These calculated values have been blurred a little, so none is exact.

If you need the binding energy (positive if they attract) (La_Hf(0) + La_Hf(+1) → La_Hf–La_Hf(+1)) for the lanthanum–lanthanum complex (La(Hf)–La(Hf)) in ferroelectric orthorhombic hafnium(IV) oxide (remark: the host may rearrange around La_Hf–La_Hf(+1); the host may rearrange around La_Hf(+1)), approximate PBE0 gives about 0.50 eV.
The predicted binding energy (positive if they attract) (Ca_Al(-1) + H_i(+1) → Ca_Al–H_i(0)) for the calcium–hydrogen complex (Ca(Al)–H(i)) in α-aluminum(III) oxide (R-3c, #167), using approximate hybrid DFT (HSE06), is 0.97 eV.
Property: binding energy (positive if they attract) (Li_Ga(-2) + O_N(+1) → Li_Ga–O_N(-1)); system: Li on Ga's site next to O on N's site in wurtzite GaN (P63mc); approximate DFT (r2SCAN) value: 1.4 eV.
Evaluating the binding energy (positive if they attract) (Fermi level at the valence band's top) for the oxygen–oxygen complex (O(N)–O(N)) in hexagonal gallium mononitride with approximate hybrid DFT (HSE06) gives about -0.42 eV.
Within the approximate PBE0 approximation, the binding energy (positive if they attract) (Ca_La(0) + N_O(+4) → Ca_La–N_O(+4)) for the calcium–nitrogen complex (Ca(La)–N(O)) in rhombohedral lanthanum aluminium oxide (R-3c, #167) takes the value about 2.4 eV.
If approximate DFT (r2SCAN) is used for the germanium–vacancy complex (Ge(Ga)–Vac(N)) in wurtzite gallium mononitride (P63mc, #186), the resulting binding energy (positive if they attract) (Ge_Ga(+1) + v_N(-1) → Ge_Ga–v_N(0)) is 0.70 eV.
As for the carbon–indium complex (C(Si)–In(Si)) in diamond cubic elemental silicon (Fd-3m, #227), the binding energy (positive if they attract) (C_Si(0) + In_Si(-1) → C_Si–In_Si(-1)) with approximate hybrid DFT (HSE06) comes out at 1.07 eV.
Approximate PBE0 binding energy (positive if they attract) (F_O(+1) + Y_Al(0) → F_O–Y_Al(+1)) for the fluorine–yttrium complex (F(O)–Y(Al)) in alpha-aluminum(III) oxide: about -0.2 eV.
For reference, the approximate hybrid DFT (HSE06) binding energy (positive if they attract) (Fermi level at the conduction band's bottom) for the tin–vacancy complex (Sn(Hf)–Vac(O)) in monoclinic hafnium(IV) oxide is about 0.54 eV.
